Approximate values from a learned model for possibly hypothetical materials (not simulated directly):

At the ML-r2SCAN+rVV10 with HSE06 band edges level, Mo(110) on TiO2-ended SrTiO3(001) (cubic perovskite structure) shows an n-type SBH of 0.1 eV.
At the ML-r2SCAN+rVV10 with HSE06 band edges level, Ir(111) on YVO4(110) (zircon structure) shows an n-type SBH of 0.7 eV.
According to ML-r2SCAN+rVV10 with HSE06 band edges, Ir(111) in contact with Sn-terminated CaSnO<sub>3</sub>(010) has an n-type SBH of 1.8 eV.
According to ML-r2SCAN+rVV10 with HSE06 band edges, Ni(001) on KCl(110) (rock salt structure) has an n-type SBH of 2.3 eV.
At the ML-r2SCAN+rVV10 with HSE06 band edges level, Pd(001) in contact with Y<sub>2</sub>SiO<sub>5</sub>(001) shows an n-type SBH of 3.9 eV.
According to ML-r2SCAN+rVV10 with HSE06 band edges, Ta(110) on Sr2TiO4(001) (K2NiF4 structure) has an n-type SBH of -0.3 eV.
At the ML-r2SCAN+rVV10 with HSE06 band edges level, Ag(111) on Li3PO4(110) (lithiophosphate structure) shows an n-type SBH of 4.9 eV.
According to ML-r2SCAN+rVV10 with HSE06 band edges, CuZn(110) on TiO2(100) (rutile structure) has an n-type SBH of 0.3 eV.
According to ML-r2SCAN+rVV10 with HSE06 band edges, Pt(111) in contact with Y<sub>2</sub>SiO<sub>5</sub>(−111) has an n-type SBH of 3.9 eV.
According to ML-r2SCAN+rVV10 with HSE06 band edges, AgMg(110) in contact with AlF<sub>3</sub>(11−20) has an n-type SBH of 1.8 eV.
According to ML-r2SCAN+rVV10 with HSE06 band edges, NiAl(110) in contact with α-cristobalite-type SiO<sub>2</sub>(101) has an n-type SBH of 3.9 eV.
According to ML-r2SCAN+rVV10 with HSE06 band edges, Ru(0001) in contact with Y<sub>2</sub>O<sub>3</sub>(110) has an n-type SBH of 2.4 eV.